MoGaW (P6₃/mmc, No. 194) was studied in ML-r2SCAN, where its E_form equals 0.05 eV per atom. Within ML-r2SCAN, Rb₂CdGeTe₄ (I4̄2m, No. 121) is found to have an E_form of -0.74 eV per atom. TiScCr₄ (F4̄3m, No. 216) was studied in ML-PBEsol, where its E_form equals 0.07 eV per atom. Yb2Pd6Al13 (P-42m) was studied in ML-r2SCAN, where its E_form equals -0.71 eV per atom. Within ML-r2SCAN+rVV10, Na₅DyO₄ (Pmmn, No. 59) is found to have an E_form of -2.03 eV per atom. Within ML-r2SCAN+rVV10, C21H24O8S2 (P1) is found to have an E_form of -0.27 eV per atom. Within ML-r2SCAN, HoTmInBiO₆ (R3c, No. 161) is found to have an E_form of -2.70 eV per atom. Within ML-r2SCAN, Ca2AlSbO6 (R-3) is found to have an E_form of -2.80 eV per atom. Ba₃Ir₄Pt₄ (I4̄3m, No. 217) was studied in ML-r2SCAN, where its E_form equals -0.46 eV per atom. Within ML-r2SCAN, LiMg7B16 (P6/mmm) is found to have an E_form of -0.13 eV per atom. Within ML-r2SCAN, La₄Mg (Fdd2, No. 43) is found to have an E_form of -0.01 eV per atom. CaTm₂Te₄ (P2₁, No. 4) was studied in ML-r2SCAN, where its E_form equals -1.71 eV per atom. Within ML-r2SCAN+rVV10, Zn3Ir4Al2Sb3 (P-42m) is found to have an E_form of -0.39 eV per atom. Within ML-r2SCAN+rVV10, Y32Si3Sb9Au4Se16 (P4mm) is found to have an E_form of -1.64 eV per atom. Within ML-r2SCAN+rVV10, Tl₆H₈N₂O₂ (P1̄, No. 2) is found to have an E_form of -0.37 eV per atom. Ti₁₁SnO₂₄ (P3̄1m, No. 162) was studied in ML-r2SCAN+U, where its E_form equals -3.15 eV per atom. C₁₉H₁₄O₂S₃ (P1̄, No. 2) was studied in ML-r2SCAN+rVV10, where its E_form equals -0.04 eV per atom. Within ML-r2SCAN, SrAcGaTiO₆ (F4̄3m, No. 216) is found to have an E_form of -3.20 eV per atom. Ti5Co6In (P-3m1) was studied in ML-r2SCAN, where its E_form equals -0.37 eV per atom. LaGa₃ (Pm3̄m, No. 221) was studied in ML-LDA, where its E_form equals -0.50 eV per atom. BaAlON (Pca2₁, No. 29) was studied in ML-r2SCAN, where its E_form equals -2.15 eV per atom. Within ML-r2SCAN, K3BaH13OsPt (P1) is found to have an E_form of -0.42 eV per atom. SrPb₂O₂Br₂ (C2/m, No. 12) was studied in ML-r2SCAN+rVV10, where its E_form equals -1.82 eV per atom. Within ML-r2SCAN, Zr2Ru5H2Sb (P4/mbm) is found to have an E_form of -0.42 eV per atom.